{"formula": "Sc2S3 (scandium(III) sulfide)", "sg": "Imm2, orthorhombic", "xc": "ML-r2SCAN+rVV10", "remark": "without LO-TO splitting", "ω_max(Γ) [cm^-1]": 362}
{"formula": "VIrSi", "sg": "Pnma, orthorhombic", "xc": "ML-r²SCAN", "remark": "without LO-TO splitting", "ω_max(Γ) [cm^-1]": 452}
{"formula": "Lu2PRhO7", "sg": "P21/c, monoclinic", "xc": "ML-HSE06", "remark": "without LO-TO splitting", "ω_max(Γ) [cm^-1]": 1036}
{"formula": "Al2SiO4(CN2)", "sg": "P-1, triclinic", "xc": "ML-r²SCAN", "remark": "without LO-TO splitting", "ω_max(Γ) [cm^-1]": 1998}